The following values are all machine-learning estimates of the named functional's results, rather than calculations or measurements. Some random noise has been added.

If ML-predicted HSE06 is used for the Ru_i defect attached to a vacancy decorated with one N on adjacent substitutional sites in silicon (remark: all defects neutral), the resulting interstitial trapping energy is 3.57 eV.
In the ML-predicted HSE06 description of substitutional Ca on the Ge site adjacent to one S atom in an interstitial position in Ge (Fd-3m) (remark: all defects neutral), the defect-pair binding energy is about 1.8 eV.
ML-predicted HSE06 puts the capture energy (drop in energy on adding one neutral interstitial to the neutral cluster) for the defect in germanium made by adding an extra O atom between lattice sites to a single Al3V defect at 4.1 eV.
The table lists the ML-predicted HSE06 binding energy for the nearest-neighbour pair of Ag at a site normally held by Ge and Zn occupying one Ge site in SiGe (F-43m) (remark: all defects neutral) as about 0.48 eV.
Property: capture energy (drop in energy on adding one neutral interstitial to the neutral cluster); system: a single O interstitial attached to a vacant site bordered by three C in substitutional positions in silicon; ML-predicted HSE06 value: 1.71 eV.
Within ML-predicted HSE06, the neutral-interstitial binding energy for the defect in silicon made by adding the Li interstitial to a vacancy with two As on neighbouring lattice sites comes to 2.03 eV.
The short answer is that the ML-predicted HSE06 interstitial-to-cluster binding energy for the complex formed when interstitial N joins a vacancy whose nearest neighbours include three Ga in silicon (remark: all defects neutral) is 4.2 eV.
We consider interstitial Ru added to a dopant-vacancy complex of composition Te2V in Ge (Fd-3m), for which the ML-predicted HSE06 capture energy (drop in energy on adding one neutral interstitial to the neutral cluster) is 2.26 eV.
As for a cluster of one Sn and three Sb substituted next to a vacancy in silicon, the vacancy-dopant cluster binding energy (amount by which the neutral cluster lies below all its isolated neutral parts) with ML-predicted HSE06 comes out at 5.1 eV.
ML-predicted HSE06 puts the binding energy (cost of moving the two defects far apart, all species neutral) for Bi substituting for Ge adjacent to a single S interstitial in germanium at about 0.7 eV.
Within the ML-predicted HSE06 approximation, the pair binding energy for a single Mg atom replacing Si next to an extra Al atom between lattice sites in silicon (remark: all defects neutral) takes the value about 2.5 eV.
Note on a dopant-vacancy complex of composition AsMg3V in germanium (remark: all defects neutral): overall binding energy with ML-predicted HSE06 is 4.47 eV.
Result for a pair of adjacent defects in SiGe comprising the Zn-on-Si substitution and Zn substituting for Si, ML-predicted HSE06 level, binding energy (neutral pair relative to its separate neutral parts, positive if bound): about 0.8 eV.
As for the nearest-neighbour configuration of one W atom in an interstitial position and one Te atom in place of a host Ge atom in Ge (Fd-3m), the binding energy (energy released when two neutral defects form a neutral pair) with ML-predicted HSE06 comes out at about 0.87 eV.
The entry for substitutional B on the Ge site in the first coordination shell of an extra Mn atom between lattice sites in Ge (Fd-3m) records the ML-predicted HSE06 association energy (energy released on pairing, with all species neutral) as about 1.6 eV.
